Estimates, from a fitted model

# ML-estimated bulk modulus K [GPa]; ML-estimated formation energy [eV/atom]
Ti5Bi3Ag: 90 -0.31
Cs0.75K0.25H: 9.6 -0.29
Na0.15Hf0.85N0.94: 231 -1.78
Cu0.74Fe0.18Mn0.08B1.24N0.75O4: 56 -1.53
Ti2Nb: 123 -0.03
SmY6Pt3W: 82 -0.72
NaSn2Br5: 16.7 -1.07
Cr3ZnN: 196 -0.27
Te2Sn: 29.0 -0.21
Mg2Pb2O7: 143 -1.71
Sr5Sm6Bi6IrO25: 88 -2.58
Nb0.85Ta0.15B1.97: 301 -0.73
LaPd4Sb12: 82 -0.44
Ta0.95Ti0.05FeSi: 215 -0.57
Hg0.98Zn0.02Se: 53 -0.23
Mo2CrS6: 53 -0.90
P2Se4O11: 30.1 -1.41
Zr0.6Nb0.4Zn2: 115 -0.34
H2Mn2B: 143 -0.19
Al0.76Si0.04Co6.32Mo0.88: 200 -0.09
SrLaGaSe4: 39.3 -1.75
Ce3In4Si (I4/mcm): 64 -0.64
strontium hexafluorotitanate (SrTiF6): 46.1 -3.83
Si7Ru3: 193 -0.45